According to ML-r²SCAN with HSE06 band edges, Al at the Mg position (Al_Mg) in tetragonal strontium magnesium molybdate (defect formation energy minimized over growth conditions) (remark: further charges may be stable) has a midgap formation energy of -1.5 eV. According to ML-r²SCAN with HSE06 band edges, a Sr-on-Bi antisite (Sr_Bi) in monoclinic Sr₂BiAmO₆ (space group P2₁/c) (defect formation energy minimized over growth conditions) (remark: further charges may be stable) has a midgap formation energy of 0.4 eV. According to an ML model of the study of a defect (r²SCAN+rVV10, against HSE06's band edges, with one trapped carrier's self-interaction removed), Te on I's site in CsZn3I7 (space group P3m1) (remark: further charges may be stable) has an energy of formation of the defect with the Fermi energy at the gap centre, in the growth limit that favours it of 0.6 eV. At the ML-r²SCAN with HSE06 band edges level, N on O's site in Rb2K2OBr2 (space group I4/mmm) (in the growth that favours it most) (remark: further charges may be stable) shows a midgap formation energy of 2.5 eV. According to ML-r²SCAN with HSE06 band edges, V on Sn's site in Be3CdSn2Ge2P8 (space group I-4) (in the growth that favours it most) (remark: further charges may be stable) has a midgap formation energy of 1.4 eV. At the ML-r²SCAN+rVV10 with HSE06 band edges level, Si at the As position (Si_As) in chalcopyrite In₀.₅Ga₀.₅As (defect formation energy minimized over growth conditions) (remark: further charges may be stable) shows a midgap formation energy of 0.8 eV. At the ML-r²SCAN+rVV10 with HSE06 band edges level, Ge at the P position (Ge_P) in monoclinic SrPTe₃ (space group P2₁/c) (defect formation energy minimized over growth conditions) (remark: further charges may be stable) shows a midgap formation energy of 0.2 eV. At the ML-r²SCAN with HSE06 band edges level, C on P's site in HgPbP14 (space group Pnma) (in the growth that favours it most) (remark: further charges may be stable) shows a midgap formation energy of 1.9 eV. According to ML-r²SCAN+rVV10 with HSE06 band edges, O at the Se position (O_Se) in monoclinic InSiSe₃ (space group C2/m) (defect formation energy minimized over growth conditions) (remark: further charges may be stable) has a midgap formation energy of 1.4 eV. According to ML-r²SCAN with HSE06 band edges, a Be-on-Sn antisite (Be_Sn) in rhombohedral BeSnO₃ (space group R3̄) (defect formation energy minimized over growth conditions) (remark: further charges may be stable) has a midgap formation energy of 3.0 eV. According to ML-r²SCAN with HSE06 band edges, P vacancy in Mg3Al3B3P8 (space group C222) (in the growth that favours it most) (remark: further charges may be stable) has a midgap formation energy of 2.6 eV. According to ML-r²SCAN with HSE06 band edges, a W monovacancy (V_W) in monoclinic LiLa₂CoW₅O₂₀ (space group C2/c) (defect formation energy minimized over growth conditions) (remark: further charges may be stable) has a midgap formation energy of 6.2 eV. At the ML-r²SCAN with HSE06 band edges level, F at the O position (F_O) in orthorhombic arsenic pentoxide (As₂O₅) (space group Fdd2) (defect formation energy minimized over growth conditions) (remark: further charges may be stable) shows a midgap formation energy of 0.3 eV. At the ML-r²SCAN+rVV10 with HSE06 band edges level, a S monovacancy (V_S) in orthorhombic TeCuS₂ (space group Pnma) (defect formation energy minimized over growth conditions) (remark: further charges may be stable) shows a midgap formation energy of 0.9 eV. At the ML-r²SCAN with HSE06 band edges level, interstitial H in ZrO2 (space group P42/nmc) (in the growth that favours it most) (remark: further charges may be stable) shows a midgap formation energy of 1.1 eV. According to ML-r²SCAN+rVV10 with HSE06 band edges, Li at the Pb position (Li_Pb) in cubic lead sulfide (PbS) (space group Fm3̄m) (defect formation energy minimized over growth conditions) (remark: further charges may be stable) has a midgap formation energy of -0.2 eV.